| Crystal | Space group | Case | Method | Remark | Result |
|---|---|---|---|---|---|
| Pnma YF3(010) on F-43m HfPdSn(110) | - | - | ML-r2SCAN+rVV10 with HSE06 band edges | - | ΔE_v (film relative to the substrate) -6.81 eV |
| hafnium oxide | P21/c | Ba replacing Hf (BaHf), in the growth that favours it most | ML-r2SCAN with HSE06 band edges | further charges may be stable | midgap formation energy 3.01 eV |
| amorphous Si29Te52S19 | - | - | ML-r2SCAN+D3 | a learned potential made the glass | energy of formation (E_form) -0.15 eV atom⁻¹ |
| LaAgZn | P-6m2 | - | ML-r2SCAN meta-GGA | - | unscreened plasma frequency 4.46 eV |
| cesium rubidium potassium antimonide Cs4RbKSb2 | P-6m2 | - | ML-r2SCAN+rVV10 | - | shear modulus μ 5.5 GPa |
| titanium | Fm-3m | dilute solid solution of cobalt | ML-r2SCAN meta-GGA | - | enthalpy of solution from the pure element 0.28 eV |
| tetragonal BaWO4(101)/fcc Au(100) interface, fit 4 | - | - | ML-r2SCAN+rVV10 | this method failed a lab check | work of separation 0.55 J/m² |
| Ca2SeF6 | R-3 | - | ML-HSE06 hybrid DFT | - | estimated energy gap 5.04 eV |
| Ag2GaBiTe3S (111) | Cm | - | ML-r2SCAN meta-GGA | - | surface energy 0.24 J/m² |
| Nb(110) on MoO2(100) (tugarinovite structure) | - | - | ML-r2SCAN+rVV10 | this method failed a lab check | work of separation 3.04 J/m² |
| KBaP3O9·3H2O | P-1 | - | ML-r2SCAN meta-GGA | - | CBM effective mass 0.53 m_0 |
| La0.54Te0.46Ox glass | - | - | ML-r2SCAN+rVV10 | a learned potential made the glass | elastic modulus (E) 51.3 GPa |
| ZnSiOx glass (Zn:Si = 86:14) | - | - | ML-r2SCAN meta-GGA | a learned potential made the glass | static k value 11.0 |
| Be2Si2As3P | C2 | C on Si's site | ML-HSE06 hybrid DFT | further charges may be stable | donor level (+/0) above E_v 0.01 eV |
| Si–Sb–Te–Se glass (40 at.% Si, 22 at.% Sb, 6 at.% Te and 32 at.% Se) | - | - | ML-r2SCAN+D3 | a learned potential made the glass | energy of formation (E_form) -0.10 eV atom⁻¹ |
| Sc6Al2SiNi6 | C2/c | neutral vacancy on the Si sublattice (VSi), Si-rich | ML-r2SCAN meta-GGA | - | defect formation energy 3.40 eV |
| ZnTe(110)–Bi interface | - | - | ML-r2SCAN meta-GGA | - | γ_int 0.52 J/m² |
| Si–Sb–Te–Se glass (15 at.% Si, 31 at.% Sb, 28 at.% Te and 26 at.% Se) | - | - | ML-r2SCAN+D3 | a learned potential made the glass | estimated E_g (without band tails) 1.34 eV |
| Ba0.5Pb0.5HfO3–Ba0.5Pb0.5TiO3 heterointerface grown on LaScO3(001) | - | - | an ML model of a dielectric-dependent hybrid + spin-orbit coupling | this method failed a lab check | ΔE_c (second layer relative to the first layer) -1.32 eV |
| monolayer ZrS3/Pd(100) interface | - | - | ML-r2SCAN+rVV10 | - | energy per unit area to separate the interface into unrelaxed slabs 2.33 J/m² |
| intermetallic W4Y (321) | I4/m | - | ML-r2SCAN meta-GGA | - | surface energy 2.47 J/m² |
| Zn3Ba on amorphous Al2O3 | - | - | ML-r2SCAN meta-GGA | a learned potential made the glass; this method failed a lab check | metal gate effective work function 3.29 eV |
| monolayer ZrSe2/WSi2(110) interface | - | - | ML-r2SCAN+rVV10 | - | energy per unit area to separate the interface into unrelaxed slabs 0.95 J/m² |
| C9H9F3V2O3Se | P21 | - | ML-r2SCAN+rVV10 | - | hole mass 15.3 m_0 |